# Values estimated by a neural network for possibly hypothetical materials (not first-principles results)

[ML-DFT (r2SCAN)] AlScCa2S5 in #36: elastic constant C13 = 32 GPa
[ML-DFT (r2SCAN)] PdCa2Te4Si3 in #115: elastic constant C13 = 31 GPa
[ML-r²SCAN+rVV10] C28H24SiN4O10 in #2: elastic constant C13 = 14 GPa
[ML-r²SCAN+rVV10] MoW2NbS8 in #25: elastic constant C13 = 14 GPa
[ML-DFT (r2SCAN)] GaRaGeH in #156: elastic constant C13 = 19 GPa
[ML-DFT (r2SCAN)] Ni4FeGa6Li in #123: elastic constant C13 = 111 GPa
[ML-DFT (r2SCAN)] RhNiHo in #62: elastic constant C13 = 111 GPa
[ML-r²SCAN+rVV10] ScSmS3 in #63: elastic constant C13 = 59 GPa
[ML-r²SCAN+rVV10] Hg2Se in C2/c: elastic constant C13 = 22 GPa
[ML-DFT (r2SCAN)] NiNb7CaGe2 in #143: elastic constant C13 = 94 GPa
[ML-DFT (r2SCAN)] Sn2Al3CuY3 in #189: elastic constant C13 = 52 GPa
[ML-DFT (r2SCAN)] Mo3Nb2Ta2 in #166: elastic constant C13 = 173 GPa
[ML-r²SCAN+rVV10] AuNd2KSe4 in #63: elastic constant C13 = 28 GPa
[ML-DFT (r2SCAN)] Co3Hf2Pt in #123: elastic constant C13 = 128 GPa
[ML-DFT (r2SCAN)] Mg4Zr10Sc5In8Hg3 in Pnma: elastic constant C13 = 49 GPa
[ML-DFT (r2SCAN)] WTa2Ga9Ca8RbSi6O42 in #5: elastic constant C13 = 69 GPa
[ML-DFT (r2SCAN)] Rh2La9Sr3N in #132: elastic constant C13 = 21 GPa
[ML-DFT (r2SCAN)] Ga2Pt2NbCu in #164: elastic constant C13 = 111 GPa
[ML-DFT (r2SCAN)] BaIr4P3 in P4/mmm: elastic constant C13 = 76 GPa
[ML-DFT (r2SCAN)] BaIn6Ge in P4/mmm: elastic constant C13 = 31 GPa
[ML-DFT (r2SCAN)] SnAlCuSe4 in #82: elastic constant C13 = 32 GPa
[ML-DFT (r2SCAN)] V2Co2Sn2C in C2/m: elastic constant C13 = 78 GPa
[ML-DFT (r2SCAN)] Ti5CrSiAu2C3 in #139: elastic constant C13 = 101 GPa
[ML-DFT (r2SCAN)] Ru2Tl in I4/mmm: elastic constant C13 = 75 GPa
[ML-DFT (r2SCAN)] In4ScY3 in #123: elastic constant C13 = 57 GPa
[ML-DFT (r2SCAN)] Sc6SbP5 in #12: elastic constant C13 = 62 GPa
[ML-r²SCAN+rVV10] B5H6N2O4 in #2: elastic constant C13 = 14 GPa
[ML-DFT (r2SCAN)] AlGaAuCa in #12: elastic constant C13 = 43 GPa
[ML-r²SCAN+rVV10] Cu2B8H9Br2N13 in P21/c: elastic constant C13 = 18 GPa
[ML-DFT (r2SCAN)] AlZnZr in #74: elastic constant C13 = 66 GPa
[ML-DFT (r2SCAN)] Zn3Pt2Co3 in #71: elastic constant C13 = 152 GPa
[ML-DFT (r2SCAN)] LaMgP in P-31m: elastic constant C13 = 38 GPa